Predictions of a model fitted to DFT (not simulated directly).

Si0.49Al0.31Hf0.2O0.74N0.74 glass | ML-r2SCAN+rVV10 (remark: a learned potential made the glass) | modulus of elasticity 168 GPa
V(110) on BiOCl(001) (matlockite structure) | ML-r2SCAN+rVV10 with HSE06 band edges | Schottky barrier height for electrons 0.04 eV
K4BaBr2Cl4 in Cmcm, orthorhombic | ML-r2SCAN+rVV10 | m_h 3.9 m0
C30H37NO6 in P1, triclinic, F-on-O substitution | ML-DD-RSH-CAM (remark: further charges may be stable) | (0/1-) defect level above the top of the valence band 5.49 eV
LaZrScTiNi2 in Pnma, orthorhombic | ML-DFT (r2SCAN) | free-carrier plasma frequency 2.28 eV
V5WN6 (vanadium tungsten nitride) in P-62m, hexagonal | ML-DFT (r2SCAN) | ρ(300 K) 10.2 μΩ·cm
NbSi2/GaAs(100) Schottky contact | ML-DFT (r2SCAN) | interfacial energy per unit area (γ_int) 1.52 J/m2
Be2SiO4 (beryllium silicate) in Pnma, orthorhombic | ML-r2SCAN, quasi-harmonic to first order | average linear CTE at 300 K (r2SCAN) 4.4 10⁻⁶/K
orthorhombic AlTaO4(010)/orthorhombic CdP2(100) heterostructure, coincidence cell 2 | ML-r2SCAN+rVV10 with HSE06 band edges | band offset VBM(AlTaO4) − VBM(CdP2) -2.87 eV
Y2Si2O7 (yttrium pyrosilicate) in C2/m, monoclinic, N-on-O substitution | ML-r2SCAN with HSE06 band edges (remark: further charges may be stable) | (1+/0) defect level above the top of the valence band 1.46 eV
BaCa2N2 in P-3m1 | ML-DFT (r2SCAN) | ε_s 31.4
In2O3–GeO2–Y2O3 glass (70.5 mol% In2O3, 21.4 mol% GeO2, 8 mol% Y2O3) | ML-DFT (r2SCAN) (remark: a learned potential made the glass) | ε(0) 15.6
(1 0 1) Y6P5Se surface in C2/m, monoclinic | ML-RPBE | sulfur adsorption energy calculated with the RPBE functional -0.91 eV
arsenopyrite-type FeAsTe, N-on-Te substitution | ML-r2SCAN with HSE06 band edges (remark: further charges may be stable) | (0/1-) defect level above the top of the valence band 0.75 eV
Al in Fm-3m, dilute Nb solute | ML-DFT (r2SCAN) | enthalpy of solution from the pure element -1.10 eV
NiBr2·2H2O in C2/m, monoclinic | ML-hybrid DFT (HSE06) | predicted band gap E_g 4.02 eV
SnH6C7BrN3 in P21, monoclinic | ML-r2SCAN+rVV10 | E_form -0.02 eV per atom
amorphous In73Sn17W10 oxide | ML-r2SCAN with HSE06's shift (remark: a learned potential made the glass; this method failed a lab check) | predicted E_Tauc 2.75 eV
GeSe2 in P21/c, F on Se's site, in the growth that favours it most | ML-r2SCAN+rVV10 with HSE06 band edges (remark: further charges may be stable) | defect formation energy E^f for a mid-gap Fermi level 1.18 eV
Au(111)/cubic perovskite-structured KMgF3(110) interface | ML-r2SCAN+rVV10 (remark: this method failed a lab check) | interfacial work of separation 0.43 J/m2
ZnO–In2O3–SnO2–Ga2O3 glass (40.8 mol% ZnO, 17.8 mol% In2O3, 27.6 mol% SnO2, 13.8 mol% Ga2O3) | ML-DFT (r2SCAN) (remark: a learned potential made the glass) | ε(0) 14.4
ScNbO4 in P2/c | ML-r2SCAN, quasi-harmonic to first order | average linear CTE at 300 K (r2SCAN) 4.9 10⁻⁶/K
Ca2LaScP2O10 in C2/c | ML-r2SCAN+U | m_h 4.3 m0
Li5VCl8 (lithium vanadium chloride) in Cmmm, orthorhombic | ML-hybrid DFT (HSE06) | predicted band gap E_g 3.04 eV